- interface of Zn0.1875Cd0.8125Se with Hg0.25Cd0.75S, strained to Zn0.125Cd0.875Se (001): ML-HSE06 + SOC (remark: this method failed a lab check) hole barrier from the first layer into the second 0.2 eV
- a-SiO2-Ta2O5-Sc2O3 (24.5 mol% Ta2O5 and 7.9 mol% Sc2O3, balance SiO2): ML-HSE06 hybrid DFT (remark: a learned potential made the glass) estimated gap with tail states 5.1 eV
- CuPtC10 (P-3m1): ML-r2SCAN meta-GGA bulk modulus 152 GPa
- SrS4O13 (C2/c), N on O's site, in the growth that favours it most: ML-r²SCAN with HSE06 band edges (remark: further charges may be stable) formation energy with Fermi level in mid gap 2.1 eV
- Fd-3m HfW2(111) on Fm-3m Tl2PtCl6(100): ML-r²SCAN+rVV10 with HSE06 band edges (remark: this method failed a lab check) electron barrier 0.7 eV
- a-As9S16Sb15Se60: ML-r²SCAN+D3 (remark: a learned potential made the glass) formation energy 0.0 eV/atom
- Er8Cu12Ni5P15 (Pmma): ML-r2SCAN meta-GGA bulk modulus 130 GPa
- RbSn2F5 (I4/mcm), rubidium–tin anti-site defect pair, charge: 0: ML-r²SCAN+rVV10 energy to exchange two nearby atoms 0.6 eV